C6H8ClNO [P2_1/c, #14]
functional: ML-r2SCAN+rVV10
effective mass of electrons: 5.0 m0

BeSiN2 [Pna2_1, #33]
functional: ML-r2SCAN, without spin-orbit coupling, over all directions
effective mass of electrons: 0.53 m0